crystal	space group	case	theory	remark	result
monolayer Sb2Te3 contacted by Mg(0001)	-	-	ML-r²SCAN+rVV10	-	unrelaxed work of separation 0.75 J/m²
Ga6Se69Te25 glass	-	-	ML-r²SCAN+D3	a learned potential made the glass	formation energy -0.01 eV/atom
orthorhombic ZrNiB4	Cmmm	-	ML-r2SCAN	-	shear modulus 163 GPa
amorphous Ge35Ga23Se42	-	-	ML-r²SCAN with HSE06's shift	a learned potential made the glass; this method failed a lab check	predicted Tauc gap 0.87 eV
orthorhombic Au2MnSiS4	Pmn2_1	Au vacancy (V_Au) diffusion, ion charge: 1, path: the easiest	ML-r²SCAN on a learned potential's paths	-	migration barrier 0.50 eV
double-layer CdPSe3	-	-	ML-r²SCAN+rVV10	this method failed a lab check	work of separation 0.249 J/m²
tetragonal Co8Sn	I4/mmm	-	ML-r2SCAN	-	predicted band gap 0.00 eV
tetragonal Ir19Al16Ge26	I4/mmm	-	ML-r2SCAN	-	bulk modulus 160 GPa
tetragonal KTaN2	I-42d	(110) slab	ML-r2SCAN	-	surface energy 1.62 J/m2
triclinic La2Po3Te3Se6	P-1	-	ML-HSE06, on the structure from r²SCAN+D4	-	electronic permittivity in HSE06 15.0
orthorhombic ordered Cd0.75Zn0.25S	Pmn2_1	-	ML-HSE06	-	predicted band gap 2.40 eV
hexagonal Li4Ni3Fe3W2O16	P6_3	-	ML-r²SCAN+U	-	bulk modulus 134 GPa
junction between InGaSb (In fraction 0.5625) and AlAs, (110) orientation, at the in-plane lattice constant of Ge	-	-	ML-HSE06 + SOC	this method failed a lab check	hole barrier from the first layer into the second 1.96 eV
As5Ga13Ge11Se71 glass	-	-	ML-HSE06	a learned potential made the glass	predicted gap without tail states 2.11 eV
amorphous SiO2–Tc3Ru interface	-	-	ML-r2SCAN	a learned potential made the glass	unrelaxed work of separation 1.25 J/m²
PdSb2/ZnO(0001) stack	-	-	ML-r²SCAN with HSE06 band edges	this method failed a lab check	electron barrier -0.29 eV
tetragonal Ba5Nb5Si9	I4/mmm	pair of Nb_Si and Si_Nb antisite defects, charge: 0	ML-r2SCAN	-	energy to exchange two nearby atoms 2.51 eV
cubic Ta2AlTc	Fm-3m	-	ML-r²SCAN, from the Fermi surface	-	mean plasma frequency 2.87 eV
Si0.74Ca0.26OxNy glass (N/(N+O) = 0.26)	-	-	ML-r²SCAN+rVV10	a learned potential made the glass	Young's modulus 96 GPa
orthorhombic Sn7H6NNaO3S2	P2_12_12_1	-	ML-r²SCAN+rVV10	-	mean electron mass 0.91 m_e
junction between GaSb and InPSb (Sb fraction 0.3125), (110) orientation, at the in-plane lattice constant of AlSb	-	-	ML-HSE06 + SOC	this method failed a lab check	electron barrier from the first layer into the second -0.54 eV
monoclinic CuTiGe2N4	Pc	-	ML-r2SCAN	-	shear modulus 76 GPa
Fm-3m NaCl(100)/Cc Ga2Se3(010) heterostructure, coincidence cell 2	-	-	ML-r²SCAN+rVV10 with HSE06 band edges	-	valence offset (film less substrate) -2.91 eV
orthorhombic Co3P4O10Cl2	P2_12_12_1	-	ML-r²SCAN+U	-	mean electron mass 45 m_e
orthorhombic CaFSn	Imm2	-	ML-PBEsol + SOC	-	phonon-limited resistivity at 300 K 33.2 μΩ cm
amorphous Nb0.7Ba0.3O2.05 on top of Ga2AsP	-	-	ML-r²SCAN with hybrid band edges	a learned potential made the glass; this method failed a lab check	electron barrier 0.70 eV
Pnma Ca3SiO(001)/I-42d AgGaS2(110) heterostructure	-	-	ML-r²SCAN+rVV10 with HSE06 band edges	-	valence offset (film less substrate) 1.86 eV
Ba6Ag3Au	P21/m	-	ML-r2SCAN	-	energy of formation -0.30 eV/atom
amorphous HfO2–crystalline CrNb interface, interfacial oxygen 7 nm⁻²	-	-	ML-r2SCAN	a learned potential made the glass; this method failed a lab check	effective work function 4.23 eV
R-3m LiPb(11-20)/Fm-3m SrSe(100) interface	-	-	ML-r²SCAN+rVV10 with HSE06 band edges	this method failed a lab check	electron barrier 0.73 eV
tetragonal RbFe2P2	I4/mmm	(103) slab	an ML model of the study of adsorption in HSE06+D4 (starting from r²SCAN's structures)	-	adsorption energy of S by HSE06+D4 -1.26 eV
C2/m TaTe2(20-1) on Fm-3m BaO(100)	-	-	ML-r²SCAN+rVV10 with HSE06 band edges	this method failed a lab check	electron barrier 2.46 eV